Q: What does ML-DFT-r2SCAN give for Na2PtAs (Cmcm) (remark: probably metallic, and in good metals electrons carry most of the heat)?
A: The minimum lattice thermal conductivity is 0.501 W/(m K).

Task: estimate the ML-DFT-r2SCAN result for La2PtCu (Amm2).
Answer: largest spin moment within a sphere 0.10 μB

Task: estimate the ML-DFT-r2SCAN result for Na$_{2}$Rb$_{3}$Ge$_{4}$F$_{15}$ (P$\bar{1}$, #2).
Answer: elastic constant (C13) 13 GPa

Task: estimate the ML-DFT-r2SCAN result for Y$_{10}$Ge$_{3}$As$_{3}$ (P$\bar{6}$2m, #189).
Answer: permittivity at 633 nm (ε2) 14.1

Task: estimate the ML-DFT-r2SCAN result for CaGaPO (P63mc).
Answer: electron mass (in the ab plane) 0.31 m_e

Q: What does ML-DFT-r2SCAN give for AuNiPd2 (I4/mmm)?
A: The reflectance (633 nm) is 66.9 %.

Q: What does ML-DFT-r2SCAN give for Nb$_{3}$VIr$_{2}$ intermetallic (Cmmm, #65)?
A: The estimated band gap with spin-orbit coupling is 0.00 eV.

Task: estimate the ML-DFT-r2SCAN result for Li$_{3}$Na$_{3}$As$_{2}$H$_{8}$S$_{10}$ (P2$_{1}$/m, #11).
Answer: distance to the next valence band 0.001 eV

Q: What does ML-r2SCAN+SOC give for indium hafnium sulfide (In$_{2}$Hf$_{2}$S$_{5}$) (Cmc2$_{1}$, #36)?
A: The conduction spin splitting coefficient α is 0.1253 eV Å.

Q: What does ML-DFT-r2SCAN give for Hf2FeIn (P4/mmm)?
A: The elastic constant (C33) is 162 GPa.

Q: What does ML-DFT-r2SCAN give for tin phosphide (Sn$_{3}$P$_{4}$) (P$\bar{4}$3m, #215) (at 300 kelvin)?
A: The heat capacity weighted anharmonic linewidth percent of frequency is 0.47.

Q: What does ML-DFT-r2SCAN give for indium potassium copper fluoride (In$_{3}$KCu$_{2}$F$_{9}$) (P$\bar{3}$m1, #164)?
A: The magnetisation is 0.054 T.

Q: What does ML-r2SCAN+U give for neodymium chromium oxide (Nd$_{2}$Cr$_{3}$O$_{8}$) (P$\bar{1}$, #2)?
A: The distance to the next conduction band of its spin is 0.73 eV.

Task: estimate the ML-DFT-r2SCAN result for manganese titanium oxide (Mn$_{3}$TiO$_{8}$) (I$\bar{4}$2m, #121).
Answer: widest phonon gap 8 cm-1

Task: estimate the ML-r2SCAN+rVV10 result for Ni$_{2}$La$_{2}$Rb$_{2}$GeS$_{8}$ (Cmcm, #63).
Answer: electron mass (along c) 2.26 m_e

Task: estimate the ML-DFT-r2SCAN result for La2CoGa10 (I4/mmm).
Answer: interband ε2 (3 eV) 20.5

Q: What does ML-DFT-r2SCAN give for Rh$_{6}$Pt$_{6}$Al$_{6}$ZrMgCs$_{2}$ (Pm, #6)?
A: The elastic constant (C12) is 51 GPa.

Task: estimate the ML-DFT-r2SCAN result for ScZrMo4 (F-43m).
Answer: cohesive energy with spin-orbit coupling 5.38 eV/atom

Q: What does ML-DFT-r2SCAN give for strontium scandium tin oxide (Sr$_{2}$Sc$_{2}$Sn$_{2}$O) (I4/mmm, #139)?
A: The elastic constant (C44) is 29.8 GPa.

Q: What does ML-DFT-r2SCAN give for Ti4AlSnN2 (P-6m2)?
A: The interband ε2 (2 eV) is 19.0.

Q: What does ML-DFT-r2SCAN give for La$_{2}$Pd$_{3}$Cu$_{5}$ intermetallic (Ibam, #72)?
A: The elastic constant (C44) is 29.7 GPa.

Task: estimate the ML-r2SCAN+rVV10 with HSE06 band edges result for the orthorhombic ThS$_{2}$(001)/tetragonal InGaSb$_{2}$(100) [zincblende (110)] heterojunction.
Answer: conduction offset (film less substrate) 0.25 eV

Task: estimate the ML-r2SCAN+rVV10 result for Zn2P2O6 (C2/m) (at 300 K).
Answer: lattice thermal diffusivity 1.38 mm²/s

Task: estimate the ML-DFT-r2SCAN result for Sr2CaZnGa2F14 (C2/c).
Answer: elastic constant (C33) 113 GPa